1. amorphous Ga$_{15}$Ge$_5$Te$_{36}$Se$_{44}$: ML-r2SCAN+D3 (remark: a learned potential made the glass) formation energy -0.2 eV atom⁻¹
2. amorphous Ga10Al5Se59Te26: ML-r2SCAN+D3 (remark: a learned potential made the glass) formation energy -0.2 eV atom⁻¹
3. amorphous Si$_{0.75}$Ta$_{0.21}$Sc$_{0.04}$O$_{1.176}$N$_{0.606}$: ML-r2SCAN meta-GGA (remark: a learned potential made the glass) formation energy -2.2 eV atom⁻¹
4. amorphous Al63Si33Ti2Sc2 oxide: ML-r2SCAN meta-GGA (remark: a learned potential made the glass) formation energy -3.1 eV atom⁻¹
5. amorphous 48.6SrO-35.8SiO$_2$-15.6Ta$_2$O$_5$ (mol%): ML-r2SCAN meta-GGA (remark: a learned potential made the glass) formation energy -3.1 eV atom⁻¹
6. amorphous 47.3Ta$_2$O$_5$-45SiO$_2$-7.8Sc$_2$O$_3$ (mol%): ML-r2SCAN meta-GGA (remark: a learned potential made the glass) formation energy -3.0 eV atom⁻¹
7. amorphous 88Ga$_2$O$_3$-12Ta$_2$O$_5$ (mol%): ML-r2SCAN meta-GGA (remark: a learned potential made the glass) formation energy -2.4 eV atom⁻¹
8. amorphous S$_{13}$Ge$_{17}$Se$_{70}$: ML-r2SCAN+D3 (remark: a learned potential made the glass) formation energy -0.1 eV atom⁻¹
9. amorphous Si$_{0.84}$Ta$_{0.12}$La$_{0.04}$O$_{1.484}$N$_{0.371}$: ML-r2SCAN meta-GGA (remark: a learned potential made the glass) formation energy -2.5 eV atom⁻¹
10. amorphous Si$_{36}$Ga$_{22}$Sb$_5$S$_{37}$: ML-r2SCAN+D3 (remark: a learned potential made the glass) formation energy -0.3 eV atom⁻¹
11. amorphous Sc$_{0.4}$Si$_{0.31}$Mg$_{0.29}$O$_{1.155}$N$_{0.237}$: ML-r2SCAN meta-GGA (remark: a learned potential made the glass) formation energy -2.9 eV atom⁻¹
12. amorphous As$_{53}$Sb$_{47}$: ML-r2SCAN+D3 (remark: a learned potential made the glass) formation energy 0.0 eV atom⁻¹
13. amorphous Si$_{0.42}$Sr$_{0.39}$Al$_{0.19}$O$_{1.14}$N$_{0.25}$: ML-r2SCAN meta-GGA (remark: a learned potential made the glass) formation energy -2.8 eV atom⁻¹
14. amorphous Ge$_{23}$Sb$_{15}$Te$_{53}$Se$_9$: ML-r2SCAN+D3 (remark: a learned potential made the glass) formation energy 0.0 eV atom⁻¹
15. amorphous 82.9SiO$_2$-10.5Al$_2$O$_3$-6.6TiO$_2$ (mol%): ML-r2SCAN meta-GGA (remark: a learned potential made the glass) formation energy -3.0 eV atom⁻¹
16. amorphous 80La$_2$O$_3$-15Y$_2$O$_3$-5Ta$_2$O$_5$ (mol%): ML-r2SCAN meta-GGA (remark: a learned potential made the glass) formation energy -3.3 eV atom⁻¹